According to ML-r²SCAN+D4, K2N2Cl (space group I-42m) has a bulk elastic modulus of 21.5 GPa.